Machine-learning estimates, not calculations

Crystal & Space group & Case & Functional & Result \\
\hline
HfZrO4 & Pc & Ta on Zr's site next to a vacancy of Zr, an ordered alloy & ML-estimated hybrid DFT (HSE06) & complex binding energy (Ta_Zr (q = +1) + V_Zr (q = -1) -> (Ta_Zr-V_Zr) (q = 0), energy released on pairing) 0.42 eV \\
m-HfO2 & - & interstitial lithium atom neighboring arsenic replacing hafnium (Li_i–As_Hf) & ML-estimated hybrid DFT (HSE06) & complex binding energy (Fermi level at the host's own trapped hole's level, energy released on pairing) 0.25 eV \\
C & Fd-3m & B on C's site next to interstitial Cl & estimated hybrid DFT (HSE06) & complex binding energy (neutral pair from neutral constituents, energy released on pairing) 4.89 eV \\
hexagonal GaN & - & hafnium replacing gallium neighboring carbon replacing nitrogen (HfGa–CN) & estimated hybrid DFT (HSE06) & complex binding energy (C_N (q = -1) + Hf_Ga (q = +1) -> (C_N-Hf_Ga) (q = 0), energy released on pairing) 0.5 eV \\
MgO & Fm-3m & Ga on Mg's site next to Ge on Mg's site & estimated hybrid DFT (HSE06) & complex binding energy (Fermi energy at the valence band edge, energy released on pairing) -0.65 eV \\
molybdenite (MoS2) & #194 & carbon replacing sulfur neighboring beryllium replacing molybdenum (CS–BeMo) & ML-estimated hybrid DFT (HSE06) & complex binding energy (Be_Mo (q = -2) + C_S (q = 0) -> (Be_Mo-C_S) (q = -2), energy released on pairing) 0.53 eV \\
ZB InP & - & interstitial carbon atom neighboring barium replacing indium (C_i–Ba_In) & ML-hybrid DFT (HSE06) & complex binding energy (Ba_In (q = -1) + C_i (q = +2) -> (Ba_In-C_i) (q = +1), energy released on pairing) 1.25 eV \\
CaF2 & Fm-3m & Ga on Ca's site next to Si on Ca's site & ML-predicted hybrid DFT (HSE06) & complex binding energy (Fermi energy at the conduction band edge, energy released on pairing) 0.77 eV \\
wurtzite AlN & P63mc & Sn on Al's site next to Y on Al's site & ML-predicted hybrid DFT (HSE06) & complex binding energy (Sn_Al (q = -1) + Y_Al (q = 0) -> (Sn_Al-Y_Al) (q = -1), energy released on pairing) 0.29 eV \\
beta-Ga2O3 & #12 & interstitial potassium atom neighboring titanium replacing gallium (K_i–Ti_Ga) & surrogate hybrid DFT (HSE06) & complex binding energy (Ti_Ga (q = 0) + K_i (q = +1) -> (Ti_Ga-K_i) (q = +1), energy released on pairing) 0.07 eV \\
hexagonal La2O3 & P-3m1 & C on La's site next to W on La's site & surrogate hybrid DFT (HSE06) & complex binding energy (C_La (q = +1) + W_La (q = +3) -> (C_La-W_La) (q = +4), energy released on pairing) 0.92 eV \\
4H-SiC & - & vanadium replacing silicon neighboring selenium replacing carbon & estimated hybrid DFT (HSE06) & complex binding energy (Se_C (q = +2) + vanadium_Si (q = -1) -> (Se_C-vanadium_Si) (q = +1), energy released on pairing) 1.93 eV \\
wurtzite ZnO & P63mc & Mn on Zn's site next to Sn on Zn's site & surrogate hybrid DFT (HSE06) & complex binding energy (Mn_Zn (q = +1) + Sn_Zn (q = +2) -> (Mn_Zn-Sn_Zn) (q = +3), energy released on pairing) -0.69 eV \\
ZnTe & #216 & phosphorus replacing tellurium neighboring gallium replacing zinc (PTe–GaZn) & surrogate hybrid DFT (HSE06) & complex binding energy (Fermi energy at the valence band edge, energy released on pairing) 0.64 eV \\
alpha-Al2O3 & #167 & selenium replacing oxygen neighboring rhenium replacing aluminum (SeO–ReAl) & estimated hybrid DFT (HSE06) & complex binding energy (Re_Al (q = +2) + Se_O (q = +2) -> (Re_Al-Se_O) (q = +4), energy released on pairing) -0.36 eV \\
Si-I & - & substitutional gallium atom neighboring a substitutional boron atom (GaSi–BSi) & ML-estimated hybrid DFT (HSE06) & complex binding energy (neutral pair from neutral constituents, energy released on pairing) 0.2 eV \\